These calculated values have been blurred a little, so none is exact

At the approximate HSE06 level, a nearest-neighbor pair of P on the C site and a Mg atom occupying a Si site in 4H-SiC shows a (+1/0) level measured from the valence band maximum of 0.57 eV.
At the approximate HSE06 level, La on Hf's site next to Mg on Hf's site in HfZrO4 (space group Pc) (an ordered alloy) (remark: the host may rearrange around La_Hf–Mg_Hf(+1)) shows a transition level above valence band (+1/0) of 0.22 eV.
At the approximate HSE06 level, the Ge_Al-La_Al complex in α-Al2O3 shows a +1/-1 charge-state transition energy above the VBM of 5.69 eV.
At the approximate HSE06 level, C at a N site next to In on the Ga site in wurtzite GaN (space group P63mc) shows a location of ε(+3/0) above the valence band edge of 0.59 eV.
At the approximate HSE06 level, the 1NN complex of Mg on the Hf sublattice with a vacancy left by a missing O atom in monoclinic HfO2 (remark: the host may rearrange around Mg_Hf–v_O(+2)) shows a transition level above valence band (+2/0) of 1.13 eV.
At the approximate HSE06 level, the nearest-neighbour pair of the N-on-O substitution and one S atom in place of a host O atom in wurtzite ZnO (space group P63mc) (remark: N_O–S_O can rearrange into a lower defect) shows a +2/+1 level, VBM-referenced of 0.29 eV.
According to approximate HSE06, the Ga_Zr-Ti_Zr complex in m-ZrO2 has a transition level above valence band (-1/-2) of 3.72 eV.
According to approximate HSE06, B on Si's site next to interstitial Ni in silicon has a 0/-1 thermodynamic level (from VBM) of 0.82 eV.
At the approximate HSE06 level, a complex of a Fe atom occupying a Ti site and a V_O vacancy in tetragonal SrTiO3 (remark: sensitive to the host's soft mode; the perfect host can distort, which the reference lacks) shows a transition level above valence band (+2/+1) of 1.17 eV.
At the approximate HSE06 level, interstitial O paired with interstitial O in cubic Y2O3 shows a position of the +1/0 level above the VBM of 0.64 eV.
According to approximate HSE06, a single Ta atom replacing Sn as a nearest neighbour of the Ga_Sn substitutional defect in rutile SnO2 has a transition level above valence band (+1/0) of -0.07 eV.